Output of a DFT surrogate for possibly hypothetical materials (not first-principles results)

1. Y2Th2Ga3Ru6S2 (P1): ML-DFT-r2SCAN estimated band gap E$_{g}$ 0.00 eV
2. 1L WSSe (Se side down) contacted by Ti$_{2}$CCl$_{2}$: ML-r2SCAN+rVV10 with HSE06 band edges (remark: this method failed a lab check) n-type Schottky barrier height 1.45 eV